## Ge4H12O14P2Cu [P-1]
ML-r2SCAN+rVV10 results
zero point energy: 158 meV/atom

## silver iridium fluoride AgIrF5 [#15]
ML-r2SCAN results
zero point energy: 49.4 meV/atom

## LaYMg6 [P6/mmm]
ML-r2SCAN results
zero point energy: 29.7 meV/atom

## KNaZnS2 [C2/c]
ML-r2SCAN results
zero point energy: 31.1 meV/atom

## barium titanium tin oxide Ba3TiSn2O9 [#2]
ML-r2SCAN results
zero point energy: 55.8 meV/atom

## Nb3Pt [Pm-3n]
ML-r2SCAN results
zero point energy: 26.3 meV/atom

## potassium technetium iridium fluoride K5Tc2IrF17 [#155]
ML-r2SCAN results
zero point energy: 46.9 meV/atom

## KCrP2S7 [C2]
ML-r2SCAN results
zero point energy: 48.0 meV/atom

## intermetallic IrPt7 [#225]
ML-r2SCAN results
zero point energy: 21.5 meV/atom

## Ca12MgGe7Se14S6 [#35]
ML-r2SCAN+rVV10 results
zero point energy: 29.5 meV/atom

## NaCaCuClF3 [#91]
ML-r2SCAN results
zero point energy: 39.3 meV/atom

## IrSbS4 [#12]
ML-r2SCAN+rVV10 results
zero point energy: 45.0 meV/atom

## calcium hafnium zirconium oxide Ca2HfZrO6 [#86]
ML-r2SCAN results
zero point energy: 60.0 meV/atom

## dipotassium monofluorophosphate [#62]
ML-r2SCAN results
zero point energy: 68.9 meV/atom

## InGe6Se8 [R-3]
ML-r2SCAN+rVV10 results
zero point energy: 24.6 meV/atom

## rubidium manganese iodide Rb3MnI5 [#140]
ML-r2SCAN+U+rVV10 results
zero point energy: 13.7 meV/atom